Estimates for ideal, clean interfaces

Formula	Method	Interfacial work of separation [J/m2]
SrTl (111) covered by Ir2P (110)	ML-r²SCAN+rVV10	2.4
cubic ZrO2 (110) covered by CdP2 (100)	ML-r²SCAN+rVV10	1